Surrogate-model predictions

Compound  Theory  Work of separation [J/m²]
Pnnm CrB4(101) deposited on Pnnm NiSb2(010)  estimated r²SCAN+rVV10  1.73
P-3m1 Ta2C(0001) deposited on I4/mmm NbPd3(112)  estimated r²SCAN+rVV10  4.87
Fm-3m Co2MnGa(110) deposited on P6/mmm NbAu2(11-20)  estimated r²SCAN+rVV10  3.99
P-3m1 Co2AlSi2(11-20) on Fm-3m Co(100)  estimated r²SCAN+rVV10  3.86